{"formula": "FrRuCl6", "sg": "R-3m", "xc": "ML-r2SCAN+rVV10", "formation energy per atom [eV atom⁻¹]": -1.14}
{"formula": "Cu2CdSnTe4", "sg": "I-42m", "case": "In atom occupying a Cd lattice site (In_{Cd})", "xc": "ML-DFT-HSE06", "remark": "further charges may be stable", "trap level Et − Ev (+/0) [eV]": 0.68}